Surrogate-model predictions

| formula | theory | remark | work of separation [J/m²] |
|---|---|---|---|
| Pm-3m MgAu(111) on R-3m Cs2O(0001) | ML-predicted r2SCAN+rVV10 | this method failed a lab check: work of separation | 0.49 |
| titanium aluminide (101)/rock salt-type tantalum nitride (110) interface | ML-predicted r2SCAN+rVV10 | this method has passed no lab check, and failed one on pairs that react | 3.81 |
| RbLaS2(0001) covered by sodium telluride (111) | ML-predicted r2SCAN+rVV10 | - | 0.47 |
| rubidium iodide (110) covered by scandium monosilicide (010) | ML-predicted r2SCAN+rVV10 | this method failed a lab check: work of separation | 0.35 |
| NbRh3(100) covered by pentatantalum trisilicide (110) | ML-predicted r2SCAN+rVV10 | - | 5.2 |
| ScPtSb(110) covered by ytterbium(110) | ML-predicted r2SCAN+rVV10 | this method failed a lab check: work of separation | 2.06 |
| CuBS2(110) covered by silver(111) | ML-predicted r2SCAN+rVV10 | this method failed a lab check: work of separation | 0.67 |
| Zn(0001) on Sr-ended SrZrO3(101) (orthorhombic perovskite structure) | ML-predicted r2SCAN+rVV10 | this method failed a lab check: a work of adhesion's change between two substrates | 0.89 |
| PZT 50/50 (100) [perovskite (110)] covered by barium zinc fluoride (010) | ML-predicted r2SCAN+rVV10 | - | 0.84 |
| RuAl(110) on MgF2(110) (rutile structure) | ML-predicted r2SCAN+rVV10 | this method failed a lab check: a work of adhesion's change between two substrates | 0.62 |
| calcium chloride (010) covered by pentatitanium trisilicide (10-10) | ML-predicted r2SCAN+rVV10 | this method failed a lab check: work of separation | 1.06 |
| strontium zinc oxide (001) covered by Ti3AlC(111) | ML-predicted r2SCAN+rVV10 | this method failed a lab check: work of separation | 3.11 |
| Fm-3m NdSe(100) on Pbcm CaNb2O4(100) | ML-predicted r2SCAN+rVV10 | this method failed a lab check: work of separation | 1.11 |
| sodium bromide (100) covered by tin(IV) fluoride (001) | ML-predicted r2SCAN+rVV10 | - | 0.26 |
| thallium(0001)/W-terminated ditungsten boride (001) interface | ML-predicted r2SCAN+rVV10 | this method has passed no lab check, and failed one on pairs that react | 2.21 |
| P6/mmm YCo5(0001) on P3121 GeO2(10-10) | ML-predicted r2SCAN+rVV10 | this method failed a lab check: work of separation | 3.29 |
| Ag3Sn(100) covered by TaNi3(001) | ML-predicted r2SCAN+rVV10 | - | 2.9 |
| K(110) on Pt-ended PtCoO2(0001) (delafossite structure) | ML-predicted r2SCAN+rVV10 | this method has passed no lab check, and failed one on pairs that react | 1.79 |
| Ti3AlC(100) covered by Co2FeAl(110) | ML-predicted r2SCAN+rVV10 | - | 3.85 |
| TiRu(110) covered by molybdenum mononitride (10-10) | ML-predicted r2SCAN+rVV10 | - | 4.42 |
| niobium-tin(110) covered by Nb3Pt(100) | ML-predicted r2SCAN+rVV10 | - | 4.7 |
| Pm-3m HoHg(111) on P6/mmm HfB2(10-11) | ML-predicted r2SCAN+rVV10 | - | 2.79 |
| tetragonal germanium dioxide (101) covered by Cu3Sn(021) | ML-predicted r2SCAN+rVV10 | this method failed a lab check: work of separation | 1.03 |
| dimolybdenum nitride (101) covered by PtCoO2(0001) | ML-predicted r2SCAN+rVV10 | - | 6.37 |
| copper(100) covered by Nb5Se4(100) | ML-predicted r2SCAN+rVV10 | - | 0.96 |
| dinickel boride (110) covered by aluminum(110) | ML-predicted r2SCAN+rVV10 | - | 4.19 |
| NdRhO3(001) covered by hexagonal cobalt(10-11) | ML-predicted r2SCAN+rVV10 | this method failed a lab check: work of separation | 2.89 |
| iron diphosphide (010) covered by Nb3Te(111) | ML-predicted r2SCAN+rVV10 | this method failed a lab check: work of separation | 3.23 |
| zirconium silicon sulfide (001) covered by lithium(100) | ML-predicted r2SCAN+rVV10 | - | 1.29 |
| sodium bromide (100) covered by Ta2Se(001) | ML-predicted r2SCAN+rVV10 | this method failed a lab check: work of separation | 0.28 |
| lanthanum oxyfluoride (101) covered by lanthanum tristannide (111) | ML-predicted r2SCAN+rVV10 | this method failed a lab check: work of separation | 0.77 |
| P-43m Cu3VS4(100) on I41/a SrWO4(001) | ML-predicted r2SCAN+rVV10 | - | 0.76 |